Estimates, from a fitted model

# ML-estimated thermal conductivity [W/(m K)]; ML-estimated incompressibility [GPa]; ML-estimated volume per atom [Å³]
Mo0.8W0.2C1.007 [P-6m2] 97 371 10.29
Er2Yb2In2Si6O21 4.15 156 12.46
Ca11Cd6Sb12 (calcium cadmium antimonide) [C2/m, no. 12] 1.24 41.7 29.2
Al6Cd2S11 2.02 43.0 22.1
KP3Ge3 3.38 25.4 24.3
HfK2S3 1.62 26.6 27.6
Cu3SiP7 [P21/m, no. 11] 3.62 90 16.88
SrGeAs2 2.73 46.9 26.0
KBiTe2 (potassium bismuth telluride) 0.78 28.4 36.3
intermetallic Ca2Cd4Sn3 21.4 44.7 25.8
Cd0.01Ga0.99P0.99S0.01 39.7 86 20.4
Co2GeTeH2O8 2.21 98 10.51
Ti0.9Mo0.1C0.98 (titanium molybdenum carbide) 29.2 249 10.43
K3GaS3 (potassium gallium sulfide) 1.28 23.2 28.2
Gd4SiTe8 0.70 45.3 30.6
Ca4GdFe3O10 (calcium gadolinium iron oxide) 3.44 140 12.57
I6PbRb4 0.377 10.0 46.3
Ni0.8Ca0.2As3 (nickel calcium arsenide) 6.7 94 18.36
P2Au 2.69 94 18.55
Cd0.2Mg0.8F2 4.82 96 11.33
CrSbRh 5.7 124 17.78
Tl2TePb5S2Br12 0.252 19.1 31.3
HfNiSb (hafnium nickel antimonide) 11.0 131 17.40
ZrSc4C4 (zirconium scandium carbide) 12.3 151 13.86
SbS3 2.01 18.0 24.4
Ca2Al3Ag3Te8 (calcium aluminum silver telluride) 0.58 33.9 28.8
Pd0.4Ni0.6H2S2 [P-3m1, no. 164] 3.12 29.7 13.87
Er5Yb3O12 [Ia-3d] 4.35 150 14.13
ZnAsSe3 1.29 31.9 24.2
Rh6Te2S 9.7 162 16.04
LiLu0.8Y0.2F4 (lithium lutetium yttrium fluoride) 3.81 85 11.66
HgSnAs2 (mercury tin arsenide) [I-42d, no. 122] 2.80 60 27.6